At the ML-RPBE level, ZnPtSi2 (110) [No. 26] shows a RPBE ΔE_ads(*N) of -0.05 eV.

At the ML model of the study of adsorption in HSE06 (starting from r2SCAN's structures) level, Rh3Te8 (10-11) [No. 148] shows a COOH adsorption energy (HSE06) of -0.70 eV.

According to an ML model of the study of adsorption in HSE06 (starting from r2SCAN's structures), Hf4InAlC2 (20-21) [No. 187] has a CO adsorption energy (HSE06) of -2.28 eV.

At the ML-r²SCAN level, MgZn5P4 (010) [No. 59] shows a r²SCAN adsorption energy of H2O of -0.83 eV.

At the ML-r²SCAN level, Zr4GaC3 (0001) [No. 194] shows a r²SCAN ΔE_ads(H) of -1.49 eV.

According to an ML model of the study of adsorption in HSE06+D4 (starting from r2SCAN's structures), KLaCu2Sb2S6 (120) [No. 31] has an O adsorption energy (HSE06+D4) of 1.09 eV.

According to ML-RPBE, FeSiAl2 (111) [No. 123] has a RPBE adsorption energy of OH of -0.82 eV.

According to ML-RPBE, the (10-1) surface of VGa3Ni2Se6 [P21/m] has a RPBE ΔE_ads(*H) of 0.20 eV.

According to ML-r²SCAN, the (001) surface of MgNbB4 [Pmma] has a r²SCAN adsorption energy of OH of -2.10 eV.

According to an ML model of the study of adsorption in HSE06+D4 (starting from r2SCAN's structures), GdHf2As2 (103) [No. 139] has an energy of adsorption of CO from the D4-corrected HSE06 hybrid functional of -3.05 eV.

According to an ML model of the study of adsorption in HSE06 (starting from r2SCAN+rVV10's structures), Sr3GaSb3 (100) [No. 62] has a ΔE_O* (HSE06) of 0.08 eV.

According to ML-RPBE, Mg2InAl (110) [No. 123] has a RPBE adsorption energy of CO of -0.34 eV.